Estimates, from a fitted model

# ML-estimated polycrystalline bulk modulus [GPa]
HfLa2S3O2 = 88
SrC6O10 = 25.2
CuAl2EuSrS6 = 55
NaAl0.87Fe0.13Si2O6 = 134
HoPd0.02Ni0.98Sb (holmium palladium nickel antimonide) = 101
MgSnSb2 = 43.9
RhClO4 = 36.0
GdCr12 (I4/mmm) = 152